A missing Br atom (VBr) in PtRb2Br6 [Fm-3m] was studied in ML-r²SCAN+rVV10 with HSE06 band edges (remark: further charges may be stable), where its acceptor ionization energy (-1/0) equals 2.24 eV.
Within ML-hybrid DFT (HSE06), a N-for-S substitution (NS) in Ba2SeS [R-3m] (remark: further charges may be stable) is found to have an acceptor ionization energy (-1/0) of 1.91 eV.
Within ML-r²SCAN with HSE06 band edges, a Ni-for-Sn substitution (NiSn) in Sn7TiO16 [Immm] (remark: further charges may be stable) is found to have an acceptor ionization energy (-1/0) of 1.69 eV.
A Cu-for-Zn substitution (CuZn) in Zn4CdTe4S [Imm2] was studied in ML-hybrid DFT (HSE06) (remark: further charges may be stable), where its acceptor ionization energy (-1/0) equals 0.27 eV.